Estimated by a model fitted to DFT

Crystal	Symmetry	System	Theory	Remark	Result
aluminum arsenide	#216	diffusion of interstitial Ru, zinc-blende, 4+ charge state	surrogate r2SCAN	-	migration barrier 2.03 eV
hexagonal boron nitride	-	complex formed by an interstitial vanadium atom and a B self-interstitial	ML-HSE06	shallow levels aren't counted	transition level below conduction band (+2/+1) 4.32 eV
anatase (titanium dioxide)	-	complex formed by an interstitial K atom and an interstitial Cr atom	ML-HSE06	-	binding energy (positive if they attract) (Cr_i(+4) + K_i(+1) → Cr_i–K_i(+5)) -0.23 eV
low quartz (silica)	-	complex formed by an interstitial K atom and an interstitial Cu atom	ML-estimated HSE06	-	binding energy (positive if they attract) (between neutral defects) 4.17 eV
diamond-cubic Ge	Fd-3m	Al on Ge's site next to In on Ge's site	ML-HSE06	shallow levels aren't counted	transition level above valence band (-1/-2) 0.37 eV
ferroelectric orthorhombic hafnium oxide	-	complex formed by substitutional Ta on the Hf site and substitutional In on the Hf site	ML-estimated HSE06	-	binding energy (positive if they attract) (In_Hf(0) + Ta_Hf(+1) → In_Hf–Ta_Hf(+1)) 0.11 eV
alpha-alumina	#167	complex formed by substitutional Ta on the Al site and substitutional Be on the Al site	ML-estimated HSE06	shallow levels aren't counted	transition level above valence band (-2/-3) 7.83 eV
silicon carbide	#186	diffusion of Si-site La via Si vacancies, 4H, 3+ charge state	surrogate r2SCAN	-	migration barrier 5.12 eV